Machine-learning estimates, not calculations

Formula, Method, Remark, Work of separation [J m-2]
Fd-3m ZrMo2(100) on P63mc Ru7B3(0001), ML-r2SCAN+rVV10, -, 5.23
indium niobate (010) (P2/c) covered by molybdenum phosphide (10-10) (P-6m2), ML-r2SCAN+rVV10, this method failed a lab check: work of separation, 1
tantalum (110)/rock salt-structured lithium fluoride (110), ML-r2SCAN+rVV10, this method failed a lab check: a work of adhesion's change between two substrates, 0.76
xenon (100) (Fm-3m) covered by HoHg (111) (Pm-3m), ML-r2SCAN+rVV10, this method failed a lab check: work of separation, 0.47
germanium (100) (Fd-3m) covered by Hf3Te2 (001) (I4/mmm), ML-r2SCAN+rVV10, this method failed a lab check: work of separation, 0.4
RbO (001) (Immm) covered by LaPd3 (110) (Pm-3m), ML-r2SCAN+rVV10, this method failed a lab check: work of separation, 0.57
tantalum borate (110) (I41/amd) covered by yttrium disilicide (10-11) (P6/mmm), ML-r2SCAN+rVV10, this method failed a lab check: work of separation, 0.84
titanium dioxide (101) (I41/amd) covered by indium phosphate (010) (Cmcm), ML-r2SCAN+rVV10, -, 0.72
Fm-3m LaS(100) on P4/mbm V3B2(100), ML-r2SCAN+rVV10, -, 2.41
TiN(001) on Mo-ended SrMoO3(001) (cubic perovskite structure), ML-r2SCAN+rVV10, "this method has passed no lab check, and failed one on pairs that react", 1.87
lead telluride (100) (Fm-3m) covered by Na3OCl (110) (Pm-3m), ML-r2SCAN+rVV10, -, 0.46
carbon (111) (Fd-3m) covered by dimolybdenum nitride (001) (I41/amd), ML-r2SCAN+rVV10, this method failed a lab check: work of separation, 5.17